A fitted model's guesses for known or invented materials (not simulated directly):

ML-r²SCAN run on cubic Cu1 Ga1 Ni1 Sc1 in F-43m finished: interband ε2 at 1.25 eV = 24.0
ML-r2SCAN+rVV10 run on monoclinic Bi15 In1 Sc28 Te7 Y7 in Cm finished: interband ε2 at 1.25 eV = 15.8
ML-r²SCAN run on cubic Hf1 Mg1 Pd1 Pt1 in F-43m finished: interband ε2 at 1.25 eV = 11.3
ML-r²SCAN run on tetragonal Mn5 Ta4 W1 in P4/mmm finished: interband ε2 at 1.25 eV = 20.6
ML-r²SCAN run on cubic Co1 Mn1 Rh1 Ti1 in F-43m finished: interband ε2 at 1.25 eV = 22.8
ML-r²SCAN run on trigonal Au1 Ge1 Pt3 in P-3 finished: interband ε2 at 1.25 eV = 31.3
ML-r²SCAN run on triclinic Ag1 Cu4 La3 Y3 Zn1 in P1 finished: interband ε2 at 1.25 eV = 31.3
ML-r²SCAN run on Ba7Y2Sc3Zn28Ag7 in P-6m2 finished: interband ε2 at 1.25 eV = 31.0
ML-r²SCAN run on orthorhombic As2 Ni4 Sr1 in Cmmm finished: interband ε2 at 1.25 eV = 20.8
ML-r²SCAN run on triclinic Al1 Ge1 Ir7 Sr2 in P1 finished: interband ε2 at 1.25 eV = 37.8
ML-r²SCAN run on cubic Lu1 Ni1 in Pm-3m finished: interband ε2 at 1.25 eV = 11.5
ML-r²SCAN run on Mn4MgAgIn2 in R-3m finished: interband ε2 at 1.25 eV = 22.7
ML-r²SCAN run on monoclinic Ag2 Ca2 Sc3 in C2/m finished: interband ε2 at 1.25 eV = 24.9
ML-r²SCAN run on monoclinic In1 La4 Mg3 S2 in C2/m finished: interband ε2 at 1.25 eV = 24.8
ML-r²SCAN run on tetragonal Hf2 Nb1 Pb1 in P42/mmc finished: interband ε2 at 1.25 eV = 28.9
ML-r²SCAN run on monoclinic Ca2 Pd1 Sn1 in P21/m finished: interband ε2 at 1.25 eV = 25.1